# Output of a DFT surrogate (not calculations)

compound & symmetry & system & theory & γ_surf [J/m^2] \\
\hline
Gd2Ir3Al9 & Cmcm & (010) surface & ML-r2SCAN & 1.7 \\